Approximate values from a learned model for known or invented materials.

Calculations on trigonal Mg3In7Pt3 (P3212) with ML-r2SCAN+D4 yield a Young's modulus of 66 GPa.